Machine-learning estimates for known or invented materials (not calculations)

compound, symmetry, system, method, remark, result
GaPd3Si, "P4/nmm, tetragonal", -, ML-DFT-r2SCAN, -, predicted Eg 0.00 eV
Pb3TiO5(001), "P1, triclinic", -, an ML model of the study of adsorption in HSE06+D4 (starting from r2SCAN's structures), -, ΔE_S* (HSE06+D4) 0.69 eV
C8H8N2O4S2, "P4/mmm, tetragonal", -, ML-DFT-r2SCAN, without LO-TO splitting, ω_max(Γ) 3398 cm^-1
IrNi4Ru, "Cmmm, orthorhombic", -, ML-DFT-r2SCAN, -, E_f 0.07 eV per atom
Pu4Ru7Zn6(111), "Im-3m, cubic", -, ML-RPBE, -, Ead of H using RPBE -0.65 eV
C11H11AgF2O3Cl, "P-1, triclinic", -, ML-r2SCAN+rVV10, -, hole effective mass 9.9 m_0
"junction between In0.1875Ga0.8125As0.0625Sb0.9375 and InGaSb (In fraction 0.4375), (001) orientation, at the in-plane lattice constant of InAs", -, -, ML-HSE06 + SOC, this method failed a lab check, valence band step from In0.4375Ga0.5625Sb to In0.1875Ga0.8125As0.0625Sb0.9375 -0.12 eV
SrBi2Se4, "R-3m, rhombohedral", -, ML-r2SCAN+rVV10, -, hole effective mass 0.69 m_0
"junction between β-Al0.5In0.25Ga1.25O3 and β-(Al0.75In0.25)2O3, (−201) orientation, at the in-plane lattice constant of β-AlGaO3", -, -, an ML model of a dielectric-dependent hybrid + SOC, this method failed a lab check, conduction band step from β-Al0.5In0.25Ga1.25O3 to β-Al1.5In0.5O3 0.70 eV
Sc2Cu2O2TeSe, "P4mm, tetragonal", -, ML-DFT-r2SCAN, -, hole effective mass 0.54 m_0
Ba2AsBr, "I41/amd, tetragonal", -, ML-HSEsol, -, ε(0) 15.6
triclinic Mg2V2O7, -, interstitial hydrogen atom (H_{i}), ML-DFT-HSE06, further charges may be stable, charge-state transition level (+1/0) referenced to the VBM 2.49 eV